ML-r²SCAN+rVV10 gives CuPd (110) deposited on α-cristobalite-structured SiO2 (111) (remark: this method failed a lab check) a reversible work per unit area to separate the interface into two free surfaces of 0.76 J m-2. ML-r²SCAN+rVV10 predicts that Au (111) deposited on C-terminated Ti3AlC (111) (remark: this method failed a lab check) has a reversible work per unit area to separate the interface into two free surfaces of 3.09 J m-2. ML-r²SCAN+rVV10 gives AgMg(110) on Ta2O5(111) (B-type pentoxide structure) (remark: this method failed a lab check) a reversible work per unit area to separate the interface into two free surfaces of 1.08 J m-2. ML-r²SCAN+rVV10 predicts that CuPd (110) deposited on Sr-terminated SrHfO3 (010) (remark: this method failed a lab check) has a reversible work per unit area to separate the interface into two free surfaces of 1.11 J m-2. ML-r²SCAN+rVV10 gives TiAl (101) deposited on Pb-terminated PbTiO3 (100) (remark: this method failed a lab check) a reversible work per unit area to separate the interface into two free surfaces of 1.13 J m-2. ML-r²SCAN+rVV10 gives Pt(001) on ZnWO4(010) (wolframite structure) (remark: this method failed a lab check) a reversible work per unit area to separate the interface into two free surfaces of 0.91 J m-2. ML-r²SCAN+rVV10 gives Mo (110) deposited on SrMoO4 (112) (remark: this method failed a lab check) a reversible work per unit area to separate the interface into two free surfaces of 1.34 J m-2. ML-r²SCAN+rVV10 gives Pt (001) deposited on B-terminated ZrB2 (0001) (remark: this method failed a lab check) a reversible work per unit area to separate the interface into two free surfaces of 5.13 J m-2. ML-r²SCAN+rVV10 predicts that Ga(010) on YF3(001) (β-YF3 structure) (remark: this method failed a lab check) has a reversible work per unit area to separate the interface into two free surfaces of 0.48 J m-2. ML-r²SCAN+rVV10 predicts that Ni (001) deposited on ScPO4 (100) (remark: this method failed a lab check) has a reversible work per unit area to separate the interface into two free surfaces of 0.98 J m-2. ML-r²SCAN+rVV10 gives TiN (001) deposited on Sr-terminated SrSnO3 (010) (remark: this method failed a lab check) a reversible work per unit area to separate the interface into two free surfaces of 0.91 J m-2. ML-r²SCAN+rVV10 gives Cr(110) on SrO-ended SrTiO3(001) (cubic perovskite structure) (remark: this method failed a lab check) a reversible work per unit area to separate the interface into two free surfaces of 1.04 J m-2. ML-r²SCAN+rVV10 gives AgMg (110) deposited on MgO (110) (remark: this method failed a lab check) a reversible work per unit area to separate the interface into two free surfaces of 1.70 J m-2. ML-r²SCAN+rVV10 gives Ag (111) deposited on BeO (10−10) (remark: this method failed a lab check) a reversible work per unit area to separate the interface into two free surfaces of 0.55 J m-2. ML-r²SCAN+rVV10 gives Bi (0001) deposited on MgTiO3 (10−14) (remark: this method failed a lab check) a reversible work per unit area to separate the interface into two free surfaces of 0.34 J m-2. ML-r²SCAN+rVV10 gives Pd (111) deposited on Al-terminated Ti2AlN (0001) (remark: this method failed a lab check) a reversible work per unit area to separate the interface into two free surfaces of 4.72 J m-2.